Estimates for ideal, clean interfaces

At the estimated r2SCAN+rVV10 level, a Hf₂N₂S(0001)/InSe(0001) (P6₃/mmc) junction shows a work of interfacial separation of 0.26 J/m². At the estimated r2SCAN+rVV10 level, a Pd₄S(110)/TiSi₂(010) (Cmcm) junction shows a work of interfacial separation of 4.4 J/m². At the estimated r2SCAN+rVV10 level, I4/mmm CaO2(001) on I-42d SiO2(101) shows a work of interfacial separation of 0.7 J/m². At the estimated r2SCAN+rVV10 level, the Cu(001)–TaN-terminated TaN(112̄1) (ε-TaN type) interface (remark: this method has passed no lab check, and failed one on pairs that react) shows a work of separation (WoS) of 2.65 J/m². According to estimated r2SCAN+rVV10, Fd-3m LaRu2(110) on Fd-3m HfW2(110) has a work of interfacial separation of 5.63 J/m². According to estimated r2SCAN+rVV10, an YAlO₃(110)/Sr₃P₂O₈(0001) junction has a work of interfacial separation of 1.26 J/m². According to estimated r2SCAN+rVV10, a CaTe(100)/BiGaO₃(100) junction has a work of interfacial separation of 0.82 J/m². According to estimated r2SCAN+rVV10, a NbPd₃(101)/Ra(110) junction has a work of interfacial separation of 2.36 J/m². According to estimated r2SCAN+rVV10, a MgB₂(0001)/WO₃(001) junction (remark: this method failed a lab check: work of separation) has a work of interfacial separation of 1.76 J/m². At the estimated r2SCAN+rVV10 level, a KF(100)/Rh₂O₃(100) junction shows a work of interfacial separation of 1.39 J/m². At the estimated r2SCAN+rVV10 level, P63/mmc Os(0001) on Pnma CaH2(011) (remark: this method failed a lab check: work of separation) shows a work of interfacial separation of 2.26 J/m². At the estimated r2SCAN+rVV10 level, the Pt(001)–ZrO₂(111) (baddeleyite type) interface (remark: this method failed a lab check: a work of adhesion's change between two substrates) shows a work of separation (WoS) of 1.34 J/m².